Rough figures, taken from calculations and perturbed at random.

Q: What is the approximate DFT (r2SCAN) binding energy of the complex for As$_{Si}^{+1}$ + Sc$_{Si}^{0}$ ⇌ (As$_{Si}$-Sc$_{Si}$)$^{+1}$ (> 0 is attractive) for As on Si's site next to Sc on Si's site in 4H-SiC (P63mc)? A: 0.04 eV.
We report the approximate LDA (VASP, on a learned potential's structure) E$_{seg}$ per defect for a Σ5(310) GB in W with interstitial P at site 1 as -2.8 eV.
Q: What is the approximate r²SCAN with HSE06 band edges φ$_{Bp}$ for a TaC contact to Cd$_{2}$SeTe (110) (remark: this method failed a lab check: a barrier's change between two contacts on one III–V crystal; this method failed a lab check: a barrier's change between two nitrides or other such compounds on Si or Ge)? A: 1.6 eV.
We consider Co migration by the vacancy mechanism in Ag (Fm-3m, fcc, on Ag's site, paired with a vacancy of Ag), for which the approximate DFT (r2SCAN) solute–vacancy pair binding energy (negative = repulsive) is 0.01 eV.
For Ga on Al's site next to Si on Al's site in alpha-Al2O3 (R-3c), we find the approximate hybrid DFT (HSE06) metastable (+1/0) charge transition level above the VBM to be about 7.20 eV.
Our approximate HSE06 with spin–orbit coupling estimate of the conduction band offset E$_{c}$(CdS$_{0.9375}$Se$_{0.0625}$) − E$_{c}$(MgS$_{0.5625}$Se$_{0.4375}$) for MgS0.5625Se0.4375/CdS0.9375Se0.0625 on InP(110) is about -1.25 eV.
Modelling a Σ9(114) grain boundary in W with its roomy atom taken out with approximate DFT (r2SCAN), one finds that the E$_{seg}$ per defect is about -3.45 eV.
Property: upper limit of the migration energy for three-dimensional diffusion; system: Mo migration by the interstitial mechanism in ZrO2 (P21/c, monoclinic, charge +2, unpaired electrons: 2) (remark: In HSE06 the form with 0 unpaired electrons is 0.13 eV lower, and its own barrier is 3.35 eV); approximate DFT (r2SCAN) value: about 3.01 eV.
Method: approximate DFT (r2SCAN); property: lowest total energy found for defects 3.85 Å apart minus that of the nearest pair in the -1 charge state; structure: Sb on Si's site next to Zn on Si's site in diamond cubic Si (Fd-3m); value: 0.47 eV.
The approximate HSE06 with spin–orbit coupling value of the conduction band offset E$_{c}$(In$_{0.4375}$Al$_{0.5625}$As) − E$_{c}$(AlAs$_{0.5625}$Sb$_{0.4375}$) for AlAs0.5625Sb0.4375/In0.4375Al0.5625As on InP(001) is -0.11 eV.
Note on the La$_{Zr}$-La$_{Zr}$ associate in HfZrO$_{4}$ (#7, compositionally ordered alloy) (remark: La_Zr–La_Zr(0) has rearranged away from the named sites; the host may rearrange around La_Zr–La_Zr(0)): (0/-2) charge transition level above the VBM with approximate hybrid DFT (HSE06) is about 1.5 eV.
The entry for the Ti$_{Ga}$ defect in beta-Ga$_{2}$O$_{3}$ (#12) records the approximate DFT (r2SCAN) (+1/0) charge transition level above the VBM as 3.3 eV.
The approximate r²SCAN+rVV10 with HSE06 band edges value of the valence band offset E$_{v}$(PtSeS) − E$_{v}$(WSe$_{2}$) for 1L-WSe$_{2}$/1L-PtSeS (remark: this method failed a lab check: barrier for holes) is about -1.23 eV.
If approximate PBE0 is used for the v$_{O}$-v$_{O}$ associate in rutile SnO$_{2}$ (remark: v_O–v_O(+4) may not be converged), the resulting binding energy of the complex for v$_{O}^{+2}$ + v$_{O}^{+2}$ ⇌ (v$_{O}$-v$_{O}$)$^{+4}$ (> 0 is attractive) is about -0.91 eV.
Note on the Si/Si$_{0.75}$Ge$_{0.25}$(001) heterostructure with Sb replacing an interfacial Ge or Si atom (at a coverage of 0.83 × 10¹⁴ atoms cm⁻²) (remark: the alloy is an ordered stand-in): dopant segregation energy (interface minus Si bulk) with approximate DFT (r2SCAN) is about 0.1 eV.
In the case of diffusion of interstitial In in ordered ferroelectric HfZrO$_{4}$ (singly positive), the two-dimensional migration barrier ΔE$_{m}$ in the (0 1 0) plane (upper limit) from approximate DFT (r2SCAN) is 1.96 eV.
For a system consisting of 1L-phosphorene/1L-BiOBr (remark: this method failed a lab check: barrier for holes), the approximate r²SCAN+rVV10 with HSE06 band edges valence band offset E$_{v}$(BiOBr) − E$_{v}$(phosphorene) is -2.05 eV.
The migration energy (E$_{m}$) for three-dimensional transport obtained with approximate DFT (r2SCAN) for diffusion of interstitial Be in bixbyite Y$_{2}$O$_{3}$ (doubly positive) is 2.1 eV.
